Task: estimate the ML-r2SCAN result for cubic intermetallic ZnCo₄Au (F4̄3m, #216).
Answer: density of electronic states at ε_F 0.637 per eV per atom

Task: estimate the ML-r2SCAN result for Ra6Cu3Ag3O2 (Pmma).
Answer: density of electronic states at ε_F 0.377 per eV per atom

Task: estimate the ML-r2SCAN result for monoclinic Cr₂V₆TeC₄ (C2/m, #12).
Answer: density of electronic states at ε_F 0.562 per eV per atom

Q: What does ML-r2SCAN give for orthorhombic intermetallic YbCoGa₂ (Cmcm, #63)?
A: The density of electronic states at ε_F is 1.06 per eV per atom.

Task: estimate the ML-r2SCAN result for tetragonal lanthanum copper iridium arsenide La₂Cu₃IrAs₄ (P4̄m2, #115).
Answer: density of electronic states at ε_F 0.436 per eV per atom

Q: What does ML-r2SCAN give for Zr2Mn17 (Cm)?
A: The density of electronic states at ε_F is 0.554 per eV per atom.

Task: estimate the ML-r2SCAN result for tetragonal intermetallic Mg₄Ni₃Cu (P4/mmm, #123).
Answer: density of electronic states at ε_F 0.400 per eV per atom

Q: What does ML-r2SCAN give for monoclinic calcium lead phosphide Ca₂Pb₂P (C2/c, #15)?
A: The density of electronic states at ε_F is 0.284 per eV per atom.

Q: What does ML-r2SCAN give for monoclinic manganese cobalt boride Mn₃CoB₄ (Pm, #6)?
A: The density of electronic states at ε_F is 0.346 per eV per atom.

Task: estimate the ML-r2SCAN result for YNiSi (Pnma).
Answer: density of electronic states at ε_F 0.566 per eV per atom

Q: What does ML-r2SCAN give for cubic intermetallic SrCuIr₄ (F4̄3m, #216)?
A: The density of electronic states at ε_F is 0.97 per eV per atom.

Task: estimate the ML-r2SCAN result for orthorhombic calcium gold germanide Ca₄AuGe₃ (Pmm2, #25).
Answer: density of electronic states at ε_F 0.463 per eV per atom

Q: What does ML-r2SCAN give for orthorhombic magnesium ruthenium germanide MgRu₄Ge₂ (Cmmm, #65)?
A: The density of electronic states at ε_F is 0.393 per eV per atom.

Task: estimate the ML-r2SCAN result for orthorhombic calcium niobium oxide CaNbO₃ (Pnma, #62).
Answer: density of electronic states at ε_F 0.305 per eV per atom

Q: What does ML-r2SCAN give for orthorhombic copper gold phosphide CuAu₃P₄ (Fmm2, #42)?
A: The density of electronic states at ε_F is 0.256 per eV per atom.

Task: estimate the ML-r2SCAN result for tetragonal intermetallic NiCu₅Au₄ (P4/mmm, #123).
Answer: density of electronic states at ε_F 0.331 per eV per atom